Crystal  Symmetry  System  Functional  Ionization potential [eV]
CsCaI3  P4/mbm  (201) surface, from the bulk band edges  ML-r2SCAN+rVV10  6.25
orthorhombic V₂O₅(001) slab  #59  from the bulk band edges  ML-HSE06  9.63
monoclinic ScTa₂AgIr₂O₁₀(100) slab  #14  from the bulk band edges  ML-r2SCAN  4.37
C9H9BrO3  P21  (100) surface, from the bulk band edges  ML-r2SCAN+rVV10  5.62